Surrogate-model predictions

1. hafnon (hafnium(IV) silicate), Al-O pair (AlSi–OSi): estimated HSE06 (remark: shallow levels aren't counted) transition level above valence band (-4/-5) 6.03 eV
2. wurtzite gallium mononitride (P6₃mc, #186), Si-Zn pair (SiN–ZnGa): ML-estimated HSE06 binding energy (positive if they attract) (Fermi level at the valence band's top) 4.01 eV
3. zinc blende ZnS (F4̄3m, #216), As-Zr pair (AsZn–ZrZn): ML-estimated HSE06 binding energy (positive if they attract) (between neutral defects) 1.06 eV
4. 2H-molybdenum(IV) sulfide (P6₃/mmc, #194), Te-Te pair (TeS–TeS): ML-HSE06 binding energy (positive if they attract) (Te_S(0) + Te_S(0) → Te_S–Te_S(0)) -0.13 eV
5. ordered Hf₀.₅Zr₀.₅O₂ (Pc, #7), Li-Y pair (LiHf–YHf), ordered alloy phase: surrogate HSE06 (remark: shallow levels aren't counted) transition level above valence band (+1/0) 0.63 eV
6. hafnium dioxide (Pca2₁, #29), Ca-F pair (Ca(Hf)–Fᵢ): ML-estimated HSE06 (remark: shallow levels aren't counted) transition level above valence band (-1/-3) 1.86 eV
7. zircon-type ZrSiO₄, Ba-Ga pair (BaZr–GaSi): surrogate HSE06 binding energy (positive if they attract) (between neutral defects) 0.48 eV
8. rhombohedral lanthanum aluminum oxide (R3̄c, #167), diffusion of interstitial Si, net charge 0: ML-estimated r²SCAN migration barrier 1.35 eV
9. α-aluminium oxide (R3̄c, #167), C-Sc pair (CAl–ScAl): surrogate HSE06 binding energy (positive if they attract) (C_Al(-3) + Sc_Al(-2) → C_Al–Sc_Al(-5)) 2.81 eV
10. hexagonal lanthanum(III) oxide (P3̄m1, #164), Va(O)-mediated P(O) diffusion, singly positive: ML-HSE06 migration barrier 1.4 eV
11. sinoite (disilicon dinitride oxide), As-Si pair (AsO–SiN): ML-HSE06 binding energy (positive if they attract) (As_O(+1) + Si_N(+1) → As_O–Si_N(+2)) 1.94 eV
12. 4H-carborundum, Cr-F pair (Cr(C)–Fᵢ): ML-HSE06 (remark: shallow levels aren't counted) transition level above valence band (+1/0) 1.5 eV
13. zinc blende ZnSe (F4̄3m, #216), Va(Se)-mediated C(Se) diffusion, doubly negative: surrogate r²SCAN migration barrier 2.37 eV
14. diamond-cubic germanium, K-Li pair (Kᵢ–Liᵢ): ML-predicted HSE06 binding energy (positive if they attract) (Fermi level at mid-gap) -0.16 eV
15. anatase TiO2 (I41/amd), Na on Ti's site next to Te on O's site: ML-predicted HSE06 (remark: shallow levels aren't counted) transition level above valence band (+1/-1) 2.03 eV
16. diamond cubic elemental silicon, Bi-Fe pair (Bi(Si)–Feᵢ): surrogate HSE06 binding energy (positive if they attract) (between neutral defects) 0.09 eV